Estimates for ideal, clean interfaces

tetragonal CuAu(101) on top of cubic SrHg(110) was studied in surrogate r²SCAN+rVV10, where its ideal work of separation equals 2.07 J/m².

Within surrogate r²SCAN+rVV10, cubic AlAs(111)B on top of hexagonal PbI2(0001) [4H polytype] is found to have an ideal work of separation of 0.28 J/m².

cubic TiNiSn(110) on top of hexagonal SrCuAs(10-12) was studied in surrogate r²SCAN+rVV10, where its ideal work of separation equals 2.21 J/m².

cubic Sc3InN(100) on top of tetragonal Sr2ZnN2(001) was studied in surrogate r²SCAN+rVV10 (remark: this method failed a lab check: work of separation), where its ideal work of separation equals 1.35 J/m².

trigonal GeO2(10-11) on top of cubic Cs2TeCl6(100) was studied in surrogate r²SCAN+rVV10, where its ideal work of separation equals 0.28 J/m².

cubic Co2FeAl(110) on top of orthorhombic RuAs2(010) was studied in surrogate r²SCAN+rVV10 (remark: this method failed a lab check: work of separation), where its ideal work of separation equals 2.97 J/m².

R-3m KHoS2(0001) on Pnma BaH2(001) was studied in surrogate r²SCAN+rVV10, where its ideal work of separation equals 0.65 J/m².

I4/m Ti5Se4(100) on P-3m1 Co2AlSi2(0001) was studied in surrogate r²SCAN+rVV10, where its ideal work of separation equals 1.23 J/m².

rhombohedral Ti2O3(11-20) on top of orthorhombic Y3Ge5(010) was studied in surrogate r²SCAN+rVV10, where its ideal work of separation equals 1.3 J/m².

I41/amd TaBO4(110) on C2/c LiTa3O8(010) was studied in surrogate r²SCAN+rVV10, where its ideal work of separation equals 0.93 J/m².

hexagonal TaS2(0001) on top of orthorhombic Ag3Sn(001) was studied in surrogate r²SCAN+rVV10, where its ideal work of separation equals 0.94 J/m².

cubic OsSi(110) on top of monoclinic ZrSe3(001) was studied in surrogate r²SCAN+rVV10, where its ideal work of separation equals 1.01 J/m².

cubic PdAs2(110) on top of orthorhombic BiInO3(010) was studied in surrogate r²SCAN+rVV10 (remark: this method failed a lab check: work of separation), where its ideal work of separation equals 1.07 J/m².

Within surrogate r²SCAN+rVV10, F-43m NiMnSb(100) on Fm-3m TaN(100) is found to have an ideal work of separation of 2.28 J/m².

Pa-3 PdAs2(100) on P4/mmm CoPt(001) was studied in surrogate r²SCAN+rVV10, where its ideal work of separation equals 3.05 J/m².

I4/mmm ZrH2(101) on P42/mnm TaO2(100) was studied in surrogate r²SCAN+rVV10, where its ideal work of separation equals 1.68 J/m².

R-3m Ba3As2O8(0001) on P-3m1 MgCl2(0001) was studied in surrogate r²SCAN+rVV10, where its ideal work of separation equals 0.23 J/m².

orthorhombic Ir2Si(001) on top of hexagonal YCuO2(10-10) was studied in surrogate r²SCAN+rVV10 (remark: this method failed a lab check: work of separation), where its ideal work of separation equals 1.53 J/m².

Within surrogate r²SCAN+rVV10, Fm-3m LaBi(100) on Pm-3m CsBr(110) (remark: this method failed a lab check: work of separation) is found to have an ideal work of separation of 0.27 J/m².

P42/mnm MnF2(100) on F-43m ThNiSn(110) was studied in surrogate r²SCAN+rVV10, where its ideal work of separation equals 1.55 J/m².

Within surrogate r²SCAN+rVV10, cubic CsF(100) on top of cubic Mg3NF3(100) is found to have an ideal work of separation of 1.43 J/m².

cubic BaTe(100) on top of orthorhombic Ca2Sn(100) was studied in surrogate r²SCAN+rVV10, where its ideal work of separation equals 0.83 J/m².

Within surrogate r²SCAN+rVV10, hexagonal Nb3Se4(10-10) on top of tetragonal Sn(101) is found to have an ideal work of separation of 1.23 J/m².

hexagonal ZrB2(10-11) on top of cubic TbZn(110) was studied in surrogate r²SCAN+rVV10, where its ideal work of separation equals 2.8 J/m².

Within surrogate r²SCAN+rVV10, 4H SiC(10-10) on top of cubic Gd2Ti2O7(100) is found to have an ideal work of separation of 1.8 J/m².

cubic YNi2(100) on top of tetragonal W2B(001) was studied in surrogate r²SCAN+rVV10, where its ideal work of separation equals 4.51 J/m².

Cmcm LaRh(111) on P4/nmm LaSF(001) was studied in surrogate r²SCAN+rVV10 (remark: this method failed a lab check: work of separation), where its ideal work of separation equals 1.16 J/m².

Within surrogate r²SCAN+rVV10, orthorhombic HfTe5(010) on top of cubic Mo(110) is found to have an ideal work of separation of 1.81 J/m².

Within surrogate r²SCAN+rVV10, orthorhombic SrNbO3(100) on top of cubic Al(100) is found to have an ideal work of separation of 1.82 J/m².

I-43d Y2C3(100) on Pm-3m ScRh3(100) was studied in surrogate r²SCAN+rVV10, where its ideal work of separation equals 3.55 J/m².

Within surrogate r²SCAN+rVV10, hexagonal MoTe2(0001) on top of orthorhombic BaCl2(100) is found to have an ideal work of separation of 0.21 J/m².

orthorhombic TiGe2(111) on top of orthorhombic CrB(111) was studied in surrogate r²SCAN+rVV10, where its ideal work of separation equals 2.73 J/m².